Estimates, from a fitted model

The material of interest, Zn3Gd, has an ML-estimated elastic constant C12 of 48 GPa.
The material of interest, MoVMg, has an ML-estimated elastic constant C12 of 60 GPa.